compound & space group & case & method & vacuum work function [eV] \\
\hline
RuCdIn & Pmmm & (001) slab & ML-r2SCAN meta-GGA & 4.1 \\